Sr2Ca2MnTiGe2O12 (P1, No. 1) was studied in ML-HSE06, where its predicted band-gap energy equals 2.70 eV. Within ML-r2SCAN, the (221) surface of calcium rhenium nitride (Ca4ReN4) (P-1, No. 2) is found to have an E_vac − E_VBM of 2.51 eV. Within ML-r2SCAN+rVV10, the (001) surface of magnesium calcium telluride (MgCaTe2) (P-4m2, No. 115) (from the bulk band edges) is found to have an E_vac − E_VBM of 6.32 eV. The aluminum–silicon anti-site defect pair in rhodium aluminum silicide (RhAl3Si2) (Pbcn, No. 60) (charge: 0) was studied in ML-r2SCAN, where its defect formation energy E_form of a closely spaced antisite pair equals 0.33 eV. Within ML-HSEsol, Cs2Ba3NaPa3S12 (I4mm, No. 107) is found to have an enthalpy of formation of -1.90 eV atom⁻¹. Ni at the Si position in Si19S8 (Fm-3m, No. 225) was studied in an ML model of the study of a defect (r2SCAN, against HSE06's band edges) (remark: further charges may be stable), where its mid-gap defect formation energy in the most favourable chemical-potential limit equals 2.22 eV. Ge6Ga4S25 (I-43m, No. 217) was studied in ML-r2SCAN+rVV10, where its G equals 14.0 GPa. Within ML-r2SCAN+U and HSE06, magnesium cobalt fluoride (MgCoF5) (C2/c, No. 15) is found to have an electronic contribution to the dielectric constant of 2.32. the Ba-Mo-Rh compound BaMoRh2 (P-3m1, No. 164) was studied in ML-r2SCAN, where its predicted band-gap energy equals 0.00 eV. The (02-21) surface of francium americium fluoride (Fr2AmF6) (P-3m1, No. 164) was studied in ML-r2SCAN, where its γ_surf equals 0.22 J/m^2. Within ML-r2SCAN, Ca2Cu3ZnSi4 (P-4m2) is found to have an ωp of 5.42 eV. Within ML-r2SCAN with HSE06's shift, amorphous As23Ga16Se61 (remark: a learned potential made the glass; this method failed a lab check) is found to have a predicted Tauc band gap of 1.53 eV. Within ML-r2SCAN, Ni2Mg2TeO6 (C2/m, No. 12) is found to have a static relative permittivity of 12.1. Within ML-r2SCAN, sodium bismuth molybdenum selenide (Na3BiMo3Se16) (Pc, No. 7) is found to have an enthalpy of formation of -0.60 eV atom⁻¹. The (10-10) surface of Si15Ge4N16 (P63mc) was studied in ML-r2SCAN, where its γ_surf equals 2.11 J/m^2. amorphous Si0.55In0.28Pb0.17OxNy (N/(N+O) = 0.47) was studied in ML-r2SCAN with HSE06's shift (remark: a learned potential made the glass; this method failed a lab check), where its predicted Tauc band gap equals 3.20 eV. TlPtPO6 (P312, No. 149) was studied in ML-HSE06, where its predicted band-gap energy equals 1.68 eV. amorphous InWScAlOx (In:W:Sc:Al = 55:19:14:12) was studied in ML-r2SCAN+rVV10 (remark: a learned potential made the glass), where its formation energy equals -2.33 eV atom⁻¹. Within ML-HSE06, the (121) surface of Zn2PdO4 (Imma) (from the bulk band edges) is found to have an E_vac − E_VBM of 6.79 eV. Within ML-r2SCAN, ScZrSi (P4/nmm) is found to have an ωp of 2.99 eV. Mo2C(010) grown on SiGe(110) was studied in ML-r2SCAN+rVV10 (remark: this method failed a lab check), where its work of separation (WoS) equals 3.49 J/m^2. OsP2(101) on a MgB4(001) substrate, fit 2 was studied in ML-r2SCAN+rVV10 with HSE06 band edges, where its ΔEv (OsP2 relative to MgB4) equals -0.88 eV. Within ML-HSE06, the (010) surface of silver niobium sulfide (Ag3NbS4) (Pmn2_1, No. 31) (from the bulk band edges) is found to have an E_vac − E_VBM of 6.39 eV. Within ML-r2SCAN, magnesium platinum molybdenum oxide (MgPtMoO6) (P2_1/m, No. 11) is found to have an enthalpy of formation of -1.76 eV atom⁻¹. Ba2Mg2O2TeSe (P3m1, No. 156) was studied in ML-r2SCAN+rVV10, where its effective mass (holes) equals 0.86 m_0. Within ML-r2SCAN, amorphous Al0.51Ba0.35Hf0.14O1.395 (remark: a learned potential made the glass) is found to have a static dielectric constant of 11.8. WSi2(001) grown on Bi2TeO6(010) was studied in ML-r2SCAN+rVV10 (remark: this method failed a lab check), where its work of separation (WoS) equals 3.41 J/m^2. Sm at the Ni position in calcium nickel telluride (CaNiTe2) (C2/c, No. 15) (at the allowed chemical potentials that minimize its formation energy) was studied in ML-r2SCAN with HSE06 band edges (remark: further charges may be stable), where its E_form (EF at midgap) equals 2.02 eV. Within ML-r2SCAN, amorphous Al0.47Ba0.31Ta0.19Hf0.03O1.55 (remark: a learned potential made the glass) is found to have a static dielectric constant of 11.7. amorphous Si66Al28Sc6 oxynitride with 13% N was studied in an ML model of a learned potential, where its density equals 2.55 g cm⁻³. Within ML-r2SCAN with HSE06's shift, amorphous Ta0.49Al0.38Hf0.13O2.055 (remark: a learned potential made the glass; this method failed a lab check) is found to have a predicted Tauc band gap of 4.88 eV. Within ML-HSE06, the (100) surface of magnesium titanium oxide (MgTiO3) (Pnma, No. 62) (from the bulk band edges) is found to have an E_vac − E_VBM of 8.02 eV.